Estimates for ideal, clean interfaces

| Crystal | Theory | Remark | Work of separation per unit area [J m⁻²] |
|---|---|---|---|
| rhombohedral Bi2Se3(0001)/tetragonal HfO2(101) | surrogate r²SCAN+rVV10 | - | 0.29 |
| cubic CoSi(100)/tetragonal CrO2(101) | surrogate r²SCAN+rVV10 | - | 2.22 |
| Pm-3m TaIr3(110) on Fm-3m InTe(111) | surrogate r²SCAN+rVV10 | - | 2.73 |
| trirutile MgSb2O6(001)/orthorhombic GeSe(100) | surrogate r²SCAN+rVV10 | - | 1.4 |
| rhombohedral HgIn(01-12)/SiO2(100) (P4_12_12) | surrogate r²SCAN+rVV10 | this method failed a lab check: work of separation | 1.55 |
| bcc Cr(111)/α-Al(100) | surrogate r²SCAN+rVV10 | - | 3.39 |
| P63/mmc Hf2S(0001) on P42/mnm MoO2(101) | surrogate r²SCAN+rVV10 | - | 4.24 |
| tetragonal ZnSnAs2(100)/monoclinic Sb2AsS2(20-1) | surrogate r²SCAN+rVV10 | - | 0.56 |
| rutile RuO2(101)/body-centered tetragonal In(001) | surrogate r²SCAN+rVV10 | - | 1.94 |
| trigonal TiSe2(0001)/trigonal Ta2C(0001) | surrogate r²SCAN+rVV10 | - | 2.35 |
| cubic LiZn(111)/hexagonal Sr(10-10) | surrogate r²SCAN+rVV10 | - | 0.96 |
| hexagonal MnAs(10-10)/monoclinic Pb2O3(100) | surrogate r²SCAN+rVV10 | this method failed a lab check: work of separation | 1.44 |
| hexagonal WB2(10-12)/MAX-phase Ti2GaN(0001) | surrogate r²SCAN+rVV10 | - | 5.28 |
| α-V3S(110)/cubic AlSb(100) | surrogate r²SCAN+rVV10 | this method failed a lab check: work of separation | 1.82 |
| trigonal ZrTe2(0001)/α-Ta(110) | surrogate r²SCAN+rVV10 | - | 1.71 |
| cubic SrMg(110)/tetragonal InGaP2(001) [zincblende (100)] | surrogate r²SCAN+rVV10 | this method failed a lab check: work of separation | 1.7 |
| hexagonal La(0001)/cubic Li2Se(111) | surrogate r²SCAN+rVV10 | this method failed a lab check: work of separation | 0.64 |
| P63/mmc V2AlC(0001) on I4/mmm KAgO(101) | surrogate r²SCAN+rVV10 | this method failed a lab check: work of separation | 2.56 |
| cubic RuAl(111)/cubic TiC(100) | surrogate r²SCAN+rVV10 | - | 3.32 |
| F-43m InAs(100) on I-42d CdGeAs2(101) | surrogate r²SCAN+rVV10 | - | 1.16 |
| R-3m YOF(0001) on Fm-3m Cs2GeF6(111) | surrogate r²SCAN+rVV10 | - | 0.24 |
| Cmc21 WP2(010) on P6/mmm YCo5(10-10) | surrogate r²SCAN+rVV10 | - | 3.56 |
| delafossite PtCoO2(0001)/hexagonal TaSi2(0001) | surrogate r²SCAN+rVV10 | - | 6.44 |
| I4/mcm Pt3Ge(211) on P42/mnm GeO2(100) | surrogate r²SCAN+rVV10 | this method failed a lab check: work of separation | 0.8 |